Neural-network predictions for possibly hypothetical materials (not simulated directly)

Compound; Symmetry; System; Functional; Remark; Result
Mg₂GeSe₄; Pnma; Fe atom occupying a Mg lattice site; an ML model of the study of a defect (r²SCAN, against HSE06's band edges, with one trapped carrier's self-interaction removed); further charges may be stable; defect formation enthalpy at mid-gap EF under the growth conditions most favourable to the defect 0.26 eV
In₃Si₂O₆Cl₅; P2₁; -; ML-r2SCAN; -; shear modulus 21.0 GPa